# Neural-network predictions for known or invented materials (not simulated directly)

Formula; Symmetry; Case; Functional; Remark; Result
a-HfO2 with a crystalline Rh3Ti overlayer, with 4.5 O/nm² at the interface; -; -; ML-DFT-r2SCAN; a learned potential made the glass; ideal work of separation with unrelaxed surfaces 3.56 J m⁻²
scandium diboride deposited on zinc oxide (000-1); -; -; ML-DFT-r2SCAN; -; specific interfacial energy -3.85 J m⁻²
Sc2Cr3Mo4; I4/mmm, no. 139; -; ML-DFT-r2SCAN; -; bulk modulus K 120 GPa
crystalline CuTc on amorphous ZrO2 with 7 O/nm² between them; -; -; ML-DFT-r2SCAN; a learned potential made the glass; ideal work of separation with unrelaxed surfaces 2.59 J m⁻²
KTi3TaSi6As2; I4/mmm, no. 139; -; ML-DFT-r2SCAN; -; bulk modulus K 90 GPa
amorphous SiO2/HfO2 stack with an oxide layer whose cations are 75% sodium and 25% aluminum; -; -; ML-DFT-r2SCAN; "a learned potential made the glass; this method failed a lab check; the HfO2 is largely crystalline"; ΔV_T -1.206 V
VFeIrSn; F-43m, no. 216; -; ML-DFT-r2SCAN; -; estimated band gap E_g 0.00 eV
Ag2Ge2Sb2Se5S; P21, no. 4; (11-1) face; ML-DFT-r2SCAN; -; surface energy γ 0.24 J m⁻²
SrCa2(AsO4)2; R-3, no. 148; -; ML-DFT-r2SCAN; -; effective mass of electrons 0.45 m_e
BaAl2GeO6; P1, no. 1; at a temperature of 300 K; ML-DFT-r2SCAN; -; lattice thermal conductivity κ_pure of isotopically pure material 2.11 W m-1 K-1
CoAl15Sb12As4; R3m; -; ML-r²SCAN+rVV10; -; estimated band gap E_g 0.05 eV
NaSrSnNbO6; F-43m, no. 216; -; ML-DFT-r2SCAN; -; high-frequency dielectric constant 4.22